Machine-learning estimates, not calculations

According to ML-estimated r2SCAN+rVV10, Fd-3m Si(110) on I41/amd ScVO4(101) has an interfacial work of separation of 0.97 J m-2.
At the ML-estimated r2SCAN+rVV10 level, the cadmium(0001) (P63/mmc)/LaZn(111) (Pm-3m) interface shows an interfacial work of separation of 1.63 J m-2.